crystal	symmetry	case	method	remark	result
amorphous Mo55Hf34Zr11 oxide	-	-	ML-r2SCAN	a learned potential made the glass	low-frequency dielectric constant 14.3
orthorhombic Au2BaGa2	Pnma	(302)-oriented surface	ML-r2SCAN	-	work function 3.29 eV
monoclinic Ag3Pd7	C2/m	-	ML-PBEsol + spin-orbit coupling	-	bulk resistivity at room temperature 11.2 μΩ-cm
Ba2ScUS6	P21/c	-	ML-r²SCAN+rVV10	-	average electron effective mass 3.3 m_e
monoclinic CuMg5O6	C2/m	Mg and Cu on each other's sites, charge: 0	ML-r²SCAN+U	-	defect formation energy E_form of a closely spaced antisite pair 0.04 eV
SrSnO2	P21/c	-	ML-r2SCAN	without LO-TO splitting	highest optical phonon frequency at Γ 597 cm-1
tetragonal Bi2Pd	-	(001)-oriented surface	ML-r2SCAN	-	work function 3.83 eV
Si	I41/amd	dilute N solute	ML-r2SCAN	-	solution energy E_sol (elemental solute reference) 0.33 eV
orthorhombic AuC2N7Sr6	P21212	-	ML-HSE06	-	predicted VBM–CBM gap 2.01 eV
monoclinic BaMnSe3	C2/c	-	ML-r²SCAN+rVV10	-	predicted VBM–CBM gap 0.00 eV
film of ThNi2 (10-10) (P6/mmm) on WO3 (001) (P4/nmm)	-	-	ML-r²SCAN+rVV10	this method failed a lab check	work per unit area to separate the interface into two free surfaces 2.95 J/m²
Ce2ZrS5	Pnma	-	ML-r2SCAN	-	average electron effective mass 1.07 m_e